formula, symmetry, system, method, remark, result
InBa2F7, "P212121, #19", -, ML-r2SCAN+rVV10, without LO-TO splitting, highest zone-center phonon 501 cm-1
MoHfO5, "P1, #1", -, ML-r2SCAN meta-GGA, -, electronic permittivity by r2SCAN 4.26
ScHfCo2, P4/mmm, -, ML-r2SCAN meta-GGA, -, shear modulus 79 GPa
MgFe2O4, Imma, (011) surface, ML-r2SCAN+U+rVV10, -, ionization potential 5.08 eV
K3Cr(PO4)2, P43212, -, ML-r2SCAN+U, -, electron effective mass 18.0 m_e
C8H15F3N4O4, "P21, #4", "(001) slab, from the bulk band edges", ML-r2SCAN+rVV10, -, ionization potential 6.43 eV
BaMg2HgBi2PdO8, P21/c, -, ML-r2SCAN meta-GGA, -, electronic permittivity 5.24
C16H14N2O, "P-1, #2", -, ML-DD-RSH-CAM with spin-orbit coupling, -, predicted band gap 4.83 eV
ordered NaI0.5Cl0.5, "R-3m, #166", -, ML-r2SCAN+rVV10, -, electron effective mass 0.34 m_e
Ti2PTe2 bilayer, -, -, ML-r2SCAN+rVV10, this method failed a lab check, work of separation 0.371 J/m²
Nb(110) deposited on Ca-terminated CaZrO3(010) (orthorhombic perovskite structure), -, -, ML-r2SCAN+rVV10 with HSE06 band edges, -, electron barrier 1.01 eV
"InGaAs (37.5% In)/AlPSb (6.25% Sb) heterojunction, pseudomorphic on Al0.625Ga0.375Sb(001)", -, -, ML-HSE06 with spin–orbit coupling, this method failed a lab check, electron barrier from the first layer into the second 0.38 eV
a-Si0.51Y0.42Sc0.07OxNy (N/(N+O) = 0.12), -, -, ML-r2SCAN meta-GGA, a learned potential made the glass, predicted gap with tail states 3.90 eV
Li2Y7CaSi6As4, "R3m, #160", "neutral Y monovacancy (V_Y), Y-rich", ML-r2SCAN meta-GGA, -, formation energy 4.31 eV
NiPb on amorphous SiO2, -, -, ML-r2SCAN meta-GGA, a learned potential made the glass; this method failed a lab check, effective work function 3.97 eV
Pd on AlN(0001), -, -, ML-r2SCAN meta-GGA, -, interface energy 1.65 J/m²
BiRb3, "Fm-3m, #225", -, "ML-r2SCAN+rVV10, quasi-harmonic to first order", -, mean linear thermal expansion at 300 K by r2SCAN 38.8 10⁻⁶/K
Mn2W2AlC4, "P-3m1, #164", (01-12) slab, ML-r2SCAN meta-GGA, -, surface energy 2.04 J/m2
ErCsS2, "R-3m, #166", "neutral S monovacancy (V_S), S-rich", ML-r2SCAN meta-GGA, -, formation energy 5.11 eV
BaTeO4, "P21/c, #14", -, ML-r2SCAN meta-GGA, -, static dielectric constant 10.5
SrCuS2, Cmcm, (221) surface, ML-r2SCAN meta-GGA, -, surface energy 0.47 J/m2
BaLa2O4, Cc, "Ba migration by the vacancy mechanism, charge: 2, path: the easiest", ML-r2SCAN on a learned potential's paths, -, migration barrier 1.03 eV
AuBaAs, "P63/mmc, #194", (21-32) slab, ML-r2SCAN+rVV10, -, surface energy 0.83 J/m2
Ge33In67 metallic glass, -, -, ML-r2SCAN with HSE06's shift, a learned potential made the glass; this method failed a lab check, predicted Tauc gap 0.43 eV
C14H15N3O, P21, -, ML-r2SCAN+rVV10, -, hole mass 9.0 m_e
LiMg2GaS4, Pmn21, (110) surface, ML-r2SCAN+rVV10, -, ionization potential 6.47 eV
Ca2Cu(BO3)2, P-1, -, ML-r2SCAN meta-GGA, -, electron effective mass 15.1 m_e
AsSe2, "C2, #5", Zr at the Se position (Zr_Se), ML-HSE06 hybrid DFT, further charges may be stable, transition level above valence band (+1/0) 0.94 eV
a-As21Ge36Sb5Se38, -, -, ML-r2SCAN with HSE06's shift, a learned potential made the glass; this method failed a lab check, predicted Tauc gap 0.81 eV
CoTe2 bilayer, -, -, ML-r2SCAN+rVV10, this method failed a lab check, work of separation 0.786 J/m²
W2NaYO8, "C2/m, #12", -, ML-r2SCAN+rVV10, -, shear modulus 47.3 GPa
Ba3ZnSi3Hg3Se13, "P21/c, #14", -, ML-HSE06 hybrid DFT, -, predicted band gap 2.45 eV